ML estimates for known or invented materials

We ran ML-r²SCAN+rVV10 on P2_1/c LaVO4(010) covered by R-3m CuCrO2(11-20) (remark: this method failed a lab check) and found that its work of separation is 1.18 J/m².

When I-42d ZnGeAs2(110) covered by Pnnm NiSb2(010) is calculated with ML-r²SCAN+rVV10 (remark: this method failed a lab check), the work of separation is 0.96 J/m².

We ran ML-r²SCAN+rVV10 on F-43m SiC(111)B covered by I4/mmm KrF2(112) (remark: this method failed a lab check) and found that its work of separation is 4.45 J/m².

When I4_1/amd Sn(100) covered by I4/mmm SrGa4(112) is calculated with ML-r²SCAN+rVV10 (remark: this method failed a lab check), the work of separation is 1.18 J/m².

When F-43m GaN(110) covered by F-43m SiGe(110) is calculated with ML-r²SCAN+rVV10 (remark: this method failed a lab check), the work of separation is 2.37 J/m².

We ran ML-r²SCAN+rVV10 on C2/m In2Si2O7(010) covered by P4_2/mnm TiO2(100) (remark: this method failed a lab check) and found that its work of separation is 0.75 J/m².

We ran ML-r²SCAN+rVV10 on I-42d AgAlTe2(101) covered by Fm-3m YH2(111) (remark: this method failed a lab check) and found that its work of separation is 0.94 J/m².

When Fm-3m NaCl(100) covered by Pm-3m CuAu3(111) is calculated with ML-r²SCAN+rVV10 (remark: this method failed a lab check), the work of separation is 0.41 J/m².

When P-3m1 La2O3(0001) covered by Pm-3m BaZrO3(100) is calculated with ML-r²SCAN+rVV10 (remark: this method failed a lab check), the work of separation is 1.39 J/m².

We ran ML-r²SCAN+rVV10 on Pna2_1 BiInO3(110) covered by Pnma SnS(100) (remark: this method failed a lab check) and found that its work of separation is 0.56 J/m².

We ran ML-r²SCAN+rVV10 on Pna2_1 CdP2(100) covered by Fm-3m CeO2(111) (remark: this method failed a lab check) and found that its work of separation is 0.70 J/m².

We ran ML-r²SCAN+rVV10 on P4mm PbTiO3(100) covered by R-3m LaCuO2(01-12) (remark: this method failed a lab check) and found that its work of separation is 1.47 J/m².